# Neural-network predictions for real and hypothetical materials (not simulated directly)

Task: estimate the ML-r²SCAN result for YBiO3 (P4/nmm).
Answer: static k value 30.8

Task: estimate the ML-r²SCAN result for amorphous Mg52Si48 oxynitride with 32% N (remark: a learned potential made the glass).
Answer: energy of formation -2.29 eV per atom

Q: What does ML-r²SCAN give for a (112) slab of tetragonal Ti3Ga2Al3 (No. 127)?
A: The specific surface energy is 1.67 J/m2.

Q: What does ML-r²SCAN give for an amorphous SiO2/HfO2 gate stack with 75% Ce–25% Eu oxide dipole layer (remark: a learned potential made the glass; this method failed a lab check; the HfO2 is largely crystalline)?
A: The ΔV_th is -0.465 V.

Task: estimate the ML-r²SCAN result for S0.67Te0.28Ta0.05 glass (remark: a learned potential made the glass).
Answer: static relative permittivity ε_r 14.0

Task: estimate the ML-r²SCAN result for hexagonal TmAl20VCr4 (No. 176).
Answer: ρ(300 K) 64 μΩ cm

Q: What does ML-HSE give for triclinic Re2B4MoAs10P (No. 2)?
A: The predicted band gap is 0.53 eV.

Task: estimate the ML-r²SCAN+D3 result for Se0.6Te0.23As0.1Si0.07 glass (remark: a learned potential made the glass).
Answer: energy of formation -0.05 eV per atom